Estimates, from a fitted model

ML-estimated linear thermal expansion coefficient [10⁻⁶/K]:
Cs2LiCoICl4 | 30.3
TmBiO3 | 10.1
KY(MoS4)2 (C2/c) | 18.4
Ni0.49Se0.51O | 13.6
PtBiBa | 14.4
Bi4Zr3O12 | 7.4
TiAl7Si2Mo2W2 | 9.2
Cd2W2B7 | 6.5
Sr3Ni1.61Al0.39O7 | 11.9
SO2(NO3)2 | 33.1
Ba4Sr6C13 | 13.8
Co3N | 12.5
V5InB2 | 8.6
Ir0.9903W0.0097 | 6.6
Ti6InSiC4 | 9.5
CeGd6Ni21 | 11.2
K2Te2Mo3O14 (P-1) | 20.4
Ho26B9Ru8 | 9.6
Sr6Ge0.05Sn0.95O8 | 11.8
Mn5GeB2 | 12.3
HoPt | 12.1
Al0.992Ir0.01Fe0.003HO2 (Pnma) | 8.6
Pr0.96Ce0.04 | 11.3
Rb2Te2O7 | 15.7
Li4Er6Cd3Te14 | 14.4
ScTi4O6 | 10.6
NdI2.7Cl0.3O9 | 25.3
Sr11Ru4O24 | 11.9
LaCr0.97Mg0.03O3 | 9.0
Mg2N3 | 17.2
Hg0.75Cd0.25 | 36.5
TiSn9S20 | 11.3